Values estimated by a neural network for real and hypothetical materials (not calculations).

1. Al12Ge(310) in Im-3: ML-RPBE E_ads(H) from RPBE 0.03 eV
2. BaMg7Zn24O32 in P1, (1-10) surface: an ML model of the study of adsorption in HSE06+D4 (starting from r²SCAN's structures) energy of adsorption of OH from the D4-corrected HSE06 hybrid functional 1.19 eV
3. BaSr2Hf3O8(001) in C2/m: ML-RPBE E_ads(O) from RPBE -1.16 eV
4. VRu2Zn(110) in Fm-3m: ML-r2SCAN r²SCAN adsorption energy of OH -1.14 eV
5. KSbSe2(010) in P-1: an ML model of the study of adsorption in HSE06+D4 (starting from r²SCAN+rVV10's structures) energy of adsorption of CO from the D4-corrected HSE06 hybrid functional -0.22 eV
6. YRu2Zn2C in P4/mmm, (113) surface: ML-BEEF-vdW, on RPBE's structures adsorption energy ΔE_H calculated with the BEEF-vdW functional -0.74 eV
7. MnPd4Pt4(100) in I4/mmm: ML-r2SCAN r²SCAN adsorption energy of NH3 -1.04 eV
8. CsLaCdSe3 in Cmcm, (010) surface: an ML model of the study of adsorption in HSE06 (starting from r²SCAN's structures) O adsorption energy (HSE06) 2.29 eV
9. Co3Al3Sn4(111) in Im-3m: an ML model of the study of adsorption in HSE06 (starting from r²SCAN's structures) S adsorption energy (HSE06) -1.51 eV
10. SrAg2Au4 in I4/mmm, (110) surface: an ML model of the study of adsorption in HSE06 (starting from r²SCAN's structures) ΔE_ads(HCOO) at the HSE06 level -1.79 eV
11. NiScO2 in R-3m, (01-12) surface: an ML model of the study of adsorption in HSE06 (starting from r²SCAN's structures) ΔE_ads(OH) at the HSE06 level 0.02 eV
12. CaCu3GeTc3O12(10-10) in R-3: ML-RPBE adsorption energy of CO calculated with the RPBE functional -1.22 eV
13. NiFe in C2/m, (203) surface: ML-RPBE E_ads(Cl) from RPBE -1.16 eV
14. ZrRu2Zn(001) in P4/mmm: ML-RPBE E_ads(S) from RPBE -2.47 eV
15. CuSn3S4(001) in I4/mmm: ML-RPBE E_ads(H) from RPBE 0.36 eV
16. Mn2Si4H2Rh3C(10-11) in R-3m: ML-BEEF-vdW, on RPBE's structures adsorption energy ΔE_H calculated with the BEEF-vdW functional -0.24 eV